As₂NdPt (space group Pnma, No. 62) / ML-r2SCAN / bulk modulus: 102 GPa
CdCl₃CsHI (space group Pbca, No. 61) / ML-r2SCAN+rVV10 / hole mass: 3.04 m_e